Estimated by a model fitted to DFT

InSe(0001) [P63/mmc]/orthorhombic PbO(100)
functional: ML-estimated r2SCAN+rVV10
interfacial work of separation: 0.27 J/m^2